Within ML-DFT-HSE06, Tl₂Zn₃Se₄ [Ibam] is found to have a high-frequency relative permittivity of 7.58.
Within ML-r2SCAN with HSE06 band edges, the LaRh₃/O-terminated diamond (001) interface (remark: this method failed a lab check) is found to have a Schottky barrier Φ_n of 3.81 eV.
Pd₆InSb [P4/mmm] was studied in ML-DFT-HSE06, where its estimated energy gap equals 0.00 eV.
AlSb/Al0.5625Ga0.4375As0.125Sb0.875 on In0.75Al0.25As(001) was studied in ML-HSE06 with spin–orbit coupling (remark: this method failed a lab check), where its valence-band edge of AlSb above that of Al₀.₅₆₂₅Ga₀.₄₃₇₅As₀.₁₂₅Sb₀.₈₇₅ equals -0.10 eV.
TaRhIrCu [F-43m] was studied in ML-DFT-r2SCAN, where its formation enthalpy equals -0.48 eV/atom.
Within ML-DFT-r2SCAN, Ag13Ga2 [R3m] is found to have a Drude plasma frequency of 6.54 eV.
Within ML-DFT-r2SCAN, Li₂NpCd₄O₁₀ [P2₁/c] (remark: without LO-TO splitting) is found to have an ω_max(Γ) of 764 cm-1.
Ni₂₃OsSi₈ [P4/mmm] was studied in ML-DFT-r2SCAN, where its Drude plasma frequency equals 2.13 eV.
the β-Al₁.₅Ga₀.₅O₃/β-Ga₂O₃ heterojunction, strained to β-Al₀.₅Ga₁.₅O₃ (001) was studied in an ML model of a dielectric-dependent hybrid with spin–orbit coupling (remark: this method failed a lab check), where its conduction-band edge of β-Ga₂O₃ above that of β-Al₁.₅Ga₀.₅O₃ equals -1.33 eV.
Within ML-DFT-r2SCAN, La₇YZn₈Sn₁₆ [P6mm] is found to have a Drude plasma frequency of 2.04 eV.
Within ML-r2SCAN+rVV10 with HSE06 band edges, fcc Cu (111) on a rhombohedral Bi₂Se₃ (0001) substrate (remark: this method failed a lab check) is found to have a Schottky barrier Φ_n of -0.87 eV.
LuBi₅Te₅S₄ [P4₁2₁2] was studied in ML-r2SCAN+rVV10, without spin-orbit coupling, over all directions, where its m_e* equals 0.250 m₀.